ML estimates for real and hypothetical materials (not calculations).

a-HfO2 covered by CuOs, interfacial oxygen 4.5 nm⁻²; ML-r2SCAN meta-GGA (remark: a learned potential made the glass; this method failed a lab check); metal gate effective work function 4.97 eV
a-Al2O3 covered by crystalline ReTa; ML-r2SCAN meta-GGA (remark: a learned potential made the glass; this method failed a lab check); metal gate effective work function 4.21 eV
a-ZrO2 covered by largely disordered Tl3Zr; ML-r2SCAN meta-GGA (remark: a learned potential made the glass; this method failed a lab check); metal gate effective work function 3.67 eV
a-Al2O3 covered by crystalline TaZrC2, interfacial oxygen 4.5 nm⁻²; ML-r2SCAN meta-GGA (remark: a learned potential made the glass; this method failed a lab check); metal gate effective work function 3.79 eV
a-ZrO2 covered by Al3Co; ML-r2SCAN meta-GGA (remark: a learned potential made the glass; this method failed a lab check); metal gate effective work function 3.65 eV
a-HfO2 covered by crystalline NbTaC2; ML-r2SCAN meta-GGA (remark: a learned potential made the glass; this method failed a lab check); metal gate effective work function 4.00 eV
a-HfSiO4 covered by RuV; ML-r2SCAN meta-GGA (remark: a learned potential made the glass; this method failed a lab check); metal gate effective work function 4.31 eV
a-HfO2 covered by Ni3Pt, interfacial oxygen 2 nm⁻²; ML-r2SCAN meta-GGA (remark: a learned potential made the glass; this method failed a lab check); metal gate effective work function 4.92 eV
a-HfO2 covered by Ag3Au; ML-r2SCAN meta-GGA (remark: a learned potential made the glass; this method failed a lab check); metal gate effective work function 4.19 eV
a-HfO2 covered by crystalline Zr3MoN4, interfacial oxygen 2 nm⁻²; ML-r2SCAN meta-GGA (remark: a learned potential made the glass; this method failed a lab check); metal gate effective work function 4.04 eV
a-Al2O3 covered by AgCa; ML-r2SCAN meta-GGA (remark: a learned potential made the glass; this method failed a lab check); metal gate effective work function 3.31 eV
a-Al2O3 covered by crystalline Sn3PbN4, interfacial oxygen 2 nm⁻²; ML-r2SCAN meta-GGA (remark: a learned potential made the glass; this method failed a lab check); metal gate effective work function 4.41 eV